crystal	theory	remark	result
cubic MgAl2O4(110)/β-SiB3(100) junction	ML-r²SCAN+rVV10 with HSE06 band edges	-	valence band offset ΔE_v (positive if lower in SiB3) -3.46 eV
Fm-3m Ar(111) on P-1 Nb2Se9(010)	ML-r²SCAN+rVV10 with HSE06 band edges	-	valence band offset ΔE_v (positive if lower in Nb2Se9) -5.42 eV
orthorhombic KO(010)/orthorhombic LaInO3(100) junction	ML-r²SCAN+rVV10 with HSE06 band edges	-	valence band offset ΔE_v (positive if lower in LaInO3) 1.31 eV
orthorhombic Sr2Ta2O7(010)/cubic GaN(110) junction, coincidence cell 3	ML-r²SCAN+rVV10 with HSE06 band edges	-	valence band offset ΔE_v (positive if lower in GaN) -2.26 eV
cubic CdS(110)/β-TeO3(0001) junction	ML-r²SCAN+rVV10 with HSE06 band edges	-	valence band offset ΔE_v (positive if lower in TeO3) 1.91 eV
cubic PbTe(100)/cubic Si(110) junction, coincidence cell 3	ML-r²SCAN+rVV10 with HSE06 band edges	-	valence band offset ΔE_v (positive if lower in Si) -0.05 eV
cubic InSb(110)/orthorhombic Sr2Nb2O7(010) junction	ML-r²SCAN+rVV10 with HSE06 band edges	-	valence band offset ΔE_v (positive if lower in Sr2Nb2O7) 3.44 eV
orthorhombic Sr3P4(010)/cubic BaSnO3(110) junction	ML-r²SCAN+rVV10 with HSE06 band edges	-	valence band offset ΔE_v (positive if lower in BaSnO3) 2.87 eV
P63/mmc Na3P(0001) on Fd-3m La2Hf2O7(110)	ML-r²SCAN+rVV10 with HSE06 band edges	-	valence band offset ΔE_v (positive if lower in La2Hf2O7) 3.28 eV
rhombohedral NaLuS2(10-14)/hexagonal Sr3GaN3(0001) junction	ML-r²SCAN+rVV10 with HSE06 band edges	-	valence band offset ΔE_v (positive if lower in Sr3GaN3) -0.17 eV
hexagonal GaS(0001)/rhombohedral RbLaO2(10-14) junction	ML-r²SCAN+rVV10 with HSE06 band edges	-	valence band offset ΔE_v (positive if lower in RbLaO2) -1.00 eV
trigonal Hf2N2S(0001)/tetragonal HfO2(001) junction	ML-r²SCAN+rVV10 with HSE06 band edges	-	valence band offset ΔE_v (positive if lower in HfO2) 2.73 eV
trigonal SrMg2As2(10-11)/tetragonal K2PtCl4(001) junction	ML-r²SCAN+rVV10 with HSE06 band edges	-	valence band offset ΔE_v (positive if lower in K2PtCl4) 2.63 eV
tetragonal ZnF2(100)/fluorite CaF2(111) junction, coincidence cell 2	ML-r²SCAN+rVV10 with HSE06 band edges	-	valence band offset ΔE_v (positive if lower in CaF2) 0.55 eV
monoclinic ZrSe3(001)/trigonal MgO2H2(0001) junction	ML-r²SCAN+rVV10 with HSE06 band edges	-	valence band offset ΔE_v (positive if lower in MgO2H2) 0.11 eV
cubic NbRuSb(110)/tetragonal CuInSe2(110) junction	ML-r²SCAN+rVV10 with HSE06 band edges	-	valence band offset ΔE_v (positive if lower in CuInSe2) 0.46 eV
half-Heusler ThNiSn(110)/cubic CdS(110) junction	ML-r²SCAN+rVV10 with HSE06 band edges	-	valence band offset ΔE_v (positive if lower in CdS) 1.89 eV
tetragonal BaWO4(001)/monoclinic HfS3(001) junction	ML-r²SCAN+rVV10 with HSE06 band edges	-	valence band offset ΔE_v (positive if lower in HfS3) -1.31 eV
P-3m1 MgCl2(0001) on R-3m NaTmS2(10-14)	ML-r²SCAN+rVV10 with HSE06 band edges	4f levels left out	valence band offset ΔE_v (positive if lower in NaTmS2) -3.47 eV
cubic Mg3NF3(100)/rhombohedral Bi2Te3(0001) junction	ML-r²SCAN+rVV10 with HSE06 band edges	-	valence band offset ΔE_v (positive if lower in Bi2Te3) -0.87 eV
tetragonal KInTe2(211)/orthorhombic Sr2Sn(100) junction	ML-r²SCAN+rVV10 with HSE06 band edges	-	valence band offset ΔE_v (positive if lower in Sr2Sn) -1.48 eV
cubic CaSe(100)/TiO2(110) [P4_2/mnm] junction	ML-r²SCAN+rVV10 with HSE06 band edges	-	valence band offset ΔE_v (positive if lower in TiO2) 2.58 eV
orthorhombic As2SO6(001)/tetragonal Ba2CaWO6(101) junction	ML-r²SCAN+rVV10 with HSE06 band edges	-	valence band offset ΔE_v (positive if lower in Ba2CaWO6) -1.21 eV
hexagonal BN(0001)/scheelite CaWO4(101) junction	ML-r²SCAN+rVV10 with HSE06 band edges	-	valence band offset ΔE_v (positive if lower in CaWO4) 0.23 eV
cubic GaAs(110)/monoclinic HfS3(001) junction	ML-r²SCAN+rVV10 with HSE06 band edges	-	valence band offset ΔE_v (positive if lower in HfS3) 1.43 eV
rhombohedral Al2O3(11-23)/α-CdP2(110) junction, coincidence cell 3	ML-r²SCAN+rVV10 with HSE06 band edges	-	valence band offset ΔE_v (positive if lower in CdP2) -3.07 eV
SiC(110) [F-43m]/tetragonal GeO2(110) junction	ML-r²SCAN+rVV10 with HSE06 band edges	-	valence band offset ΔE_v (positive if lower in GeO2) 1.91 eV
cubic SrZrO3(110)/hexagonal MoTe2(0001) junction	ML-r²SCAN+rVV10 with HSE06 band edges	-	valence band offset ΔE_v (positive if lower in MoTe2) -1.91 eV
cubic InAs(110)/tetragonal Y2Ge2O7(100) junction	ML-r²SCAN+rVV10 with HSE06 band edges	-	valence band offset ΔE_v (positive if lower in Y2Ge2O7) 3.74 eV
cubic LiBr(100)/cubic Rb2Se(111) junction	ML-r²SCAN+rVV10 with HSE06 band edges	-	valence band offset ΔE_v (positive if lower in Rb2Se) -3.28 eV
orthorhombic Mg2SiO4(101)/monoclinic BaTi2O5(10-1) junction	ML-r²SCAN+rVV10 with HSE06 band edges	-	valence band offset ΔE_v (positive if lower in BaTi2O5) -0.59 eV
orthorhombic Ca3SiO(110)/tetragonal TeO2(110) junction	ML-r²SCAN+rVV10 with HSE06 band edges	-	valence band offset ΔE_v (positive if lower in TeO2) 2.95 eV